Estimates, from a fitted model

Columns: ML-estimated refractive index; ML-estimated Debye θ [K]; ML-estimated band gap E_g [eV]
Co1 Cr2 H12 O14 Tl2, 1.88 320 2.32
SeO, 2.07 189 3.07
Ca3 Cr2 Si3 Te12, 3.32 184 0.62
Br2 Hg1 I2 Mg1, 2.07 118 2.97
Ca2 Cu2 O7 Pr1 Tl1, 2.47 385 1.48
LiK0.5Na0.5SO4, 1.49 430 7.83
H8 Mo2 O12 Zr1, 1.76 325 3.89
Na1 Re1 S4, 2.57 188 1.90